Machine-learning estimates, not calculations

[ML-estimated r²SCAN+rVV10] tetragonal CuAl2(110)/CsCl-type LiTl(110) interface: work of separation = 1.44 J/m²
[ML-estimated r²SCAN+rVV10] tetragonal TaMoN(001)/hexagonal Ti2GaC(0001) interface: work of separation = 3.33 J/m²